Compound	Symmetry	Case	Functional	Remark	Result
Tc(10-10)/SiGe(110) interface	-	-	ML-r2SCAN+rVV10	this method failed a lab check	work of separation 3.73 J/m²
crystalline AgTi on amorphous Al2O3 with 2 O/nm² between them	-	-	ML-r2SCAN	a learned potential made the glass; this method failed a lab check	effective work function 3.86 eV
MoNiAs8	P-31c	Mo and Ni on each other's sites, charge: 0	ML-r2SCAN	-	energy to exchange two nearby atoms 3.18 eV
ZrSiS(001)/GaAs(111)B	-	-	ML-r2SCAN+rVV10 with HSE06 band edges	this method failed a lab check	electron barrier 1.48 eV